Crystal & Space group & Method & Average electron effective mass [m_0] \\
\hline
Rb1 Se4 Sr1 V1 & P2$_{1}$/m, No. 11 & ML-r²SCAN+rVV10 & 1.93 \\
BaCo2PbC2O6F4 & P-1 & ML-r²SCAN+U & 23.7 \\
Sr3Zr3P2N4 & P21/c & ML-r²SCAN & 0.53 \\
Ti$_{3}$Cs$_{10}$Si$_{2}$Se$_{6}$S$_{9}$ & P$\bar{1}$ & ML-r²SCAN+rVV10 & 8.6 \\